Estimates, from a fitted model

# ML-estimated characteristic Debye temperature [K]; ML-estimated mean atomic volume [Å³/atom]; ML-estimated Young modulus [GPa]; ML-estimated shear modulus [GPa]
LuCdNi4 is 314 14.18 166 60
C3CaH5Ir2Zn2 is 331 10.87 92 36
Sr2BaTe0.5W0.5O6 is 352 15.39 118 46
MnRhSb3 [No. 65] is 224 22.0 98 39
P2Ir6C13O12 is 241 16.91 41.7 17
Si0.54Be0.46 is 709 13.22 171 71
DySbS4 [No. 142] is 246 23.6 57 23
CeB2Ru2C is 421 12.45 233 90
TeSiRh2.04Au0.96 is 225 17.54 121 44
Co1.6Fe0.4CrGa is 393 12.04 190 71
YFe2Pb is 266 19.02 114 43
Ta12Zr is 255 18.51 173 65
Ge3NiP4 is 436 18.66 127 50
Ca8Ga4.02Si41.98 is 486 18.91 117 47
Sr2Ge3Bi is 220 27.9 64 26
Ca3Ga4Si4MoRh4 is 335 17.11 153 59
Te2Tm6Cd is 199 27.3 85 33
RbHoAs2 is 199 29.5 53 21
BaSrAsF is 243 27.7 57 23
Nb8Ru0.9Co0.1 is 319 17.40 157 56
Fe3PO6 is 479 11.20 130 48
La3BiS is 178 30.1 70 27
PrSiAu [No. 189] is 253 21.8 112 42
Ca2Ge3Rh is 310 21.1 106 42
CaFe2As1.88P0.12 is 258 17.04 73 28
CeAlIn4 is 205 25.0 74 29
K0.95Ni0.93Co0.93S2 [No. 139] is 256 19.05 56 21
YAu13 [No. 226] is 164 17.74 84 29
PrSi5O8 is 502 13.85 122 47
Co1.25Si0.1Ge0.9 is 411 12.61 207 79
SrZnFe is 209 24.1 44.9 17
Pb0.56Sn0.44S0.92 is 198 25.3 54 22